ML-r2SCAN gives the Ba-Hf-Cu compound BaHfCu10 (No. 47) an ε2^inter(0.75 eV) of 61. ML-r2SCAN gives the Co-Ni-Pd compound CoNiPd (No. 107) a density of states at the Fermi level of 0.75 per eV per atom. ML-r2SCAN gives Zr2TaPtC (Amm2) a reflectance at 633 nm of 53.2 %. ML-r2SCAN predicts that the Mn-Co-Pt compound MnCo3Pt2 (No. 186) has a density of states at the Fermi energy including spin-orbit interaction of 0.615 per eV per atom. ML-r2SCAN+rVV10 shifted to the HSE06 gap gives As1 Li5 O1 (No. 33) a direct-transition absorption coefficient α(589 nm) of 0.0 per μm. ML-r2SCAN predicts that the Y-Mn-Rh compound Y3MnRh8 (No. 160) has an ε2^inter(0.5 eV) of 93. ML-r2SCAN gives C2 Cr1 P2 Sc6 V3 (No. 10) a FM stabilisation energy against the most favourable competing order of -53 meV per magnetic atom. ML-r2SCAN+rVV10 shifted to the HSE06 gap predicts that Cl2 K2 O9 Pb3 Si3 (No. 194) has a photon energy at which the direct absorption coefficient reaches 10 μm⁻¹ of 5.18 eV.